Machine-learning estimates, not calculations

BeO (P63mc), interstitial P atom, q = -1, wurtzite
functional: ML-predicted r2SCAN
migration enthalpy: 1.62 eV

SiC, interstitial Mn atoms carrying total charge +1, 4H
functional: surrogate r2SCAN
migration energy: 3.25 eV

SnO2 (P42/mnm), diffusing Pd interstitials carrying total charge 0, rutile
functional: ML-estimated HSE06
migration barrier: 0.36 eV

InP (F-43m), Be on interstitial sites carrying total charge 0, zinc-blende
functional: ML-predicted r2SCAN
migration enthalpy: 1.01 eV

zinc-blende ZnS, vacancy-assisted Se on S sites (with V_S) [0]
functional: surrogate r2SCAN
migration barrier: 2.7 eV

TiO2 (I41/amd), migration of interstitial silicon, anatase, charge +2
functional: ML-estimated r2SCAN
migration barrier: 1.26 eV

zinc-blende ZnSe, +1 state of Y_i
functional: estimated r2SCAN
kinetic barrier to long-range diffusion: 1.21 eV

Si2N2O (Cmc21), interstitial W diffusion, orthorhombic, charge +1
functional: ML-predicted r2SCAN
migration barrier: 0.79 eV

GeO2 (P3121), 0 state of the C_O–V_O complex, α-quartz
functional: ML-estimated r2SCAN
kinetic barrier to long-range diffusion: 3.1 eV

ZrSiO4, interstitial Pd atom carrying total charge 0, zircon-type
functional: ML-predicted r2SCAN
activation energy for migration: 0.3 eV

zinc-blende ZnTe, +1 state of vacancy-mediated As_Zn (V_Zn partner)
functional: surrogate r2SCAN
energy barrier for diffusion (excluding formation): 1.91 eV

cubic BN, Br on interstitial sites carrying total charge +1
functional: ML-predicted r2SCAN
migration energy: 2.75 eV